Machine-learning estimates for materials that may not exist (not calculations):

CoCu2Ge in Pmmn, orthorhombic, (201) surface | ML-r2SCAN | workfunction 4.68 eV
Pt3Mn2Sr in Pnma, orthorhombic, (101) surface | ML-r2SCAN | workfunction 3.12 eV
Bi5Ca8 in F-43m, cubic, (210) surface | ML-r2SCAN | workfunction 3.22 eV
InMn5 in Cmmm, orthorhombic, (131) surface | ML-r2SCAN | workfunction 4.35 eV
YNi4P3 in P4/mmm, (110) surface | ML-r²SCAN+rVV10 | workfunction 4.06 eV
AuPd2Si in I4/mcm, tetragonal, (112) surface | ML-r2SCAN | workfunction 4.85 eV
Bi2O3F in Pn-3m, cubic, (100) surface | ML-r²SCAN+rVV10 | workfunction 5.31 eV
V2Co3Pt4 in C2/m, (110) surface | ML-r2SCAN | workfunction 4.66 eV
Cu3IrZn2 in R-3m, rhombohedral, (10-11) surface | ML-PBEsol | workfunction 4.44 eV
SnNd4S2 in Cmcm, orthorhombic, (130) surface | ML-r²SCAN+rVV10 | workfunction 3.16 eV
VTaGe2 in P21, monoclinic, (001) surface | ML-r2SCAN | workfunction 4.16 eV
PdCo2Zr3 in P4/mmm, tetragonal, (101) surface | ML-r2SCAN | workfunction 3.56 eV